Machine-learning estimates, not calculations

formula & method & remark & result \\
\hline
Pb (111) deposited on orthorhombic perovskite-type LaGaO$_3$ (010) & ML-estimated r2SCAN+rVV10 & this method failed a lab check: a work of adhesion's change between two substrates & interface separation energy 1.25 J m⁻² \\
film of Li$_3$Sb (100) (Fm$\bar{3}$m) on AlF$_3$ (10$\bar{1}$1) (R$\bar{3}$c) & ML-estimated r2SCAN+rVV10 & - & work of separation per unit area 1.01 J m⁻² \\
film of LaZn$_5$ (0001) (P6/mmm) on HfRu (100) (Pm$\bar{3}$m) & ML-estimated r2SCAN+rVV10 & - & work of separation per unit area 3.73 J m⁻² \\
film of TaC (100) (Fm$\bar{3}$m) on ZnIn$_2$Te$_4$ (001) (I$\bar{4}$) & ML-estimated r2SCAN+rVV10 & this method failed a lab check: work of separation & work of separation per unit area 1.1 J m⁻² \\
film of CoPt (100) (P4/mmm) on NbRuSb (110) (F$\bar{4}$3m) & ML-estimated r2SCAN+rVV10 & this method failed a lab check: work of separation & work of separation per unit area 3.64 J m⁻² \\
film of NiMnSb (100) (F$\bar{4}$3m) on GaAs (110) (F$\bar{4}$3m) & ML-estimated r2SCAN+rVV10 & this method failed a lab check: work of separation & work of separation per unit area 1.82 J m⁻² \\
Zr (0001) deposited on Si$_3$N$_4$ (10$\bar{1}$0) (α-silicon nitride type) & ML-estimated r2SCAN+rVV10 & this method failed its lab check & interface separation energy 3.57 J m⁻² \\
film of GeTe (11$\bar{2}$0) (R3m) on Sr$_2$SnS$_4$ (100) (Ama2) & ML-estimated r2SCAN+rVV10 & - & work of separation per unit area 0.49 J m⁻² \\